* Au1 Mo1 Ni4 [Pmmm]: ML-r2SCAN universal anisotropy factor A_U 0.99
* Pd16 Pt8 V3 [I4/mmm]: ML-r2SCAN universal anisotropy factor A_U 0.52
* Mn1 Ni2 S15 Ti9 [Imm2]: ML-r2SCAN universal anisotropy factor A_U 0.166
* ZrTaAs [Pmn21]: ML-r2SCAN universal anisotropy factor A_U 0.45
* Mg2V3Zn9Ru4 [Pm]: ML-r2SCAN universal anisotropy factor A_U 0.90
* Au2 Ir3 Ti4 [I4/mmm]: ML-r2SCAN universal anisotropy factor A_U 0.67
* Hf3 In3 Mn2 [P-62m]: ML-r2SCAN universal anisotropy factor A_U 0.264
* Fe2TiRhN [P4/mmm]: ML-r2SCAN universal anisotropy factor A_U 0.42
* Sr3Mo2O9 [C2/c]: ML-r2SCAN universal anisotropy factor A_U 0.52
* As1 P1 S4 [C2/c]: ML-r2SCAN+rVV10 universal anisotropy factor A_U 7.0
* KAuF4 [C2/c]: ML-r2SCAN+rVV10 universal anisotropy factor A_U 1.20
* Se8 Ta6 Tm1 [R-3]: ML-r2SCAN universal anisotropy factor A_U 0.47
* Cs2 S6 U1 Y2 [C2/m]: ML-r2SCAN+rVV10 universal anisotropy factor A_U 1.26
* Br1 Ce1 O4 Ru1 [Cmm2]: ML-r2SCAN+U universal anisotropy factor A_U 4.2
* MgScNi2Cu4 [Amm2]: ML-r2SCAN universal anisotropy factor A_U 0.79
* O7 Rh1 Y3 [Cmcm]: ML-r2SCAN universal anisotropy factor A_U 0.188
* Cd1 H6 N4 O4 Ti6 [P-1]: ML-r2SCAN+rVV10 universal anisotropy factor A_U 1.76
* Si6 V5 Zr5 [Amm2]: ML-r2SCAN universal anisotropy factor A_U 0.162
* In3 La1 Mg20 P16 [C222]: ML-r2SCAN universal anisotropy factor A_U 0.237
* Mo15 N26 Ta2 W7 [P-6m2]: ML-r2SCAN universal anisotropy factor A_U 0.086
* Sr3La2Bi9Rh6Au24 [P23]: ML-r2SCAN universal anisotropy factor A_U 0.274
* Au5 Sc6 Sn1 [Immm]: ML-r2SCAN universal anisotropy factor A_U 1.15
* Au1 Ga2 Zn1 Zr1 [I-4m2]: ML-r2SCAN universal anisotropy factor A_U 0.219
* As2 Au2 Ba1 Mg1 Si3 [P-1]: ML-r2SCAN universal anisotropy factor A_U 1.42
* Mg5O3 [I4/mmm]: ML-r2SCAN universal anisotropy factor A_U 0.52
* Ni1 Sb9 Th5 [P4/n]: ML-r2SCAN universal anisotropy factor A_U 0.174
* Ag1 Au3 Co4 [Fmmm]: ML-r2SCAN universal anisotropy factor A_U 1.65
* Al1 Ga1 Se4 Zn1 [I-4]: ML-r2SCAN+rVV10 universal anisotropy factor A_U 1.02
* Al3 Ga1 Hg1 P1 Sb2 [P1]: ML-r2SCAN+rVV10 universal anisotropy factor A_U 0.81
* Cu1 Ni2 Pt1 Y1 Zn4 [Pmmm]: ML-r2SCAN universal anisotropy factor A_U 0.32
* Ce1 Nb2 [I4/mmm]: ML-r2SCAN universal anisotropy factor A_U 1.24
* SrMn2CoNi2Ge4 [R3]: ML-r2SCAN universal anisotropy factor A_U 0.246